Calculated results with some random noise added

Calculations on a nearest-neighbor Ta<sub>Zr</sub>–Cl<sub>O</sub> pair in monoclinic zirconia in P2<sub>1</sub>/c with approximate hybrid DFT (HSE06) yield a (4+/2+) CTL above the VBM of 0.61 eV.
Calculations on a nearest-neighbor V<sub>Ga</sub>–In<sub>Ga</sub> pair in wurtzite gallium nitride in P6<sub>3</sub>mc with approximate hybrid DFT (HSE06) (remark: In_Ga–v_Ga can rearrange into a lower defect) yield a (0/1−) CTL above the VBM of 1.39 eV.
Calculations on a nearest-neighbor Cl<sub>i</sub>–Se<sub>Si</sub> pair in silicon-I with approximate hybrid DFT (HSE06) yield a (1+/0) CTL above the VBM of 1.69 eV.
Calculations on a nearest-neighbor Sn<sub>C</sub>–Sn<sub>C</sub> pair in carbon in Fd-3m with approximate hybrid DFT (HSE06) (remark: Sn_C–Sn_C(+2) may not be converged; Sn_C–Sn_C(+1) may not be converged) yield a (2+/1+) CTL above the VBM of 0.92 eV.
Calculations on a nearest-neighbor V<sub>O</sub>–C<sub>Si</sub> pair in low quartz (silica) with approximate hybrid DFT (HSE06) yield a (1−/2−) CTL above the VBM of 7.46 eV.
Calculations on a nearest-neighbor V<sub>C</sub>–O<sub>C</sub> pair in 3C-silicon carbide in F-43m with approximate hybrid DFT (HSE06) yield a (2+/1+) CTL above the VBM of 1.71 eV.
With approximate hybrid DFT (HSE06), we obtain for Ga on Al's site next to N on O's site in alpha-Al2O3 in R-3c a (0/1−) CTL above the VBM of 2.44 eV.
With approximate hybrid DFT (HSE06), we obtain for a nearest-neighbor V<sub>La</sub>–Hf<sub>Al</sub> pair in rhombohedral perovskite lanthanum aluminate a (1−/2−) CTL above the VBM of 0.27 eV.
With approximate hybrid DFT (HSE06), we obtain for a nearest-neighbor N<sub>O</sub>–N<sub>O</sub> pair in monoclinic hafnium oxide a (4+/3+) CTL above the VBM of 1.81 eV.
Calculations on a nearest-neighbor O<sub>i</sub>–O<sub>i</sub> pair in cubic yttrium oxide with approximate hybrid DFT (HSE06) yield a (2+/1+) CTL above the VBM of 0.84 eV.
Calculations on a nearest-neighbor Mg<sub>B</sub>–C<sub>B</sub> pair in hexagonal boron nitride with approximate hybrid DFT (HSE06) yield a (1+/0) CTL above the VBM of 1.12 eV.
With approximate hybrid DFT (HSE06), we obtain for a nearest-neighbor V<sub>O</sub>–Hf<sub>In</sub> pair in IGZO in P2/m (atomically ordered alloy) a (3+/1+) CTL above the VBM of 2.55 eV.
With approximate hybrid DFT (HSE06), we obtain for S on As's site next to a vacancy of Ga in zinc-blende GaAs in F-43m a (1−/2−) CTL above the VBM of 0.33 eV.
Calculations on a nearest-neighbor N<sub>O</sub>–Cl<sub>O</sub> pair in wurtzite zinc oxide with approximate hybrid DFT (HSE06) yield a (1+/0) CTL above the VBM of 0.73 eV.
With approximate hybrid DFT (HSE06), we obtain for a vacancy of S next to interstitial H in 2H-MoS2 in P63/mmc a (0/1−) CTL above the VBM of 0.39 eV.
Calculations on Ca on Ga's site next to F on O's site in beta-Ga2O3 in C2/m with approximate hybrid DFT (HSE06) yield a (1+/0) CTL above the VBM of 0.46 eV.